Li2MnHfO4 in Pc / ML-r2SCAN+U / effective hole mass: 13.3 m_e
Zn2GaMoO5 in P3m1 / ML-r2SCAN+U / effective hole mass: 5.0 m_e
Li2NpS3 in Cmmm / ML-r²SCAN / effective hole mass: 3.00 m_e
KBa2SiO4F in P2/c / ML-r²SCAN / effective hole mass: 4.3 m_e
Pb8H12O8Ge in P-42_1c / ML-r2SCAN+rVV10 / effective hole mass: 3.00 m_e
ZnCo2O2F8 in P-1 / ML-r2SCAN+rVV10 / effective hole mass: 17.5 m_e
CsLiSiTe2Se in C2/m / ML-r2SCAN+rVV10 / effective hole mass: 1.29 m_e
Ba(O2)F3 in P-1 / ML-r2SCAN+rVV10 / effective hole mass: 11.5 m_e